Sc₂VInC (scandium vanadium indium carbide) [P4/mmm], (111) facet by ML-DFT (r2SCAN) -> WF 4.05 eV
CaBe2Ge2-type Ir₂HoSi₂ (104) by ML-DFT (r2SCAN) -> WF 4.36 eV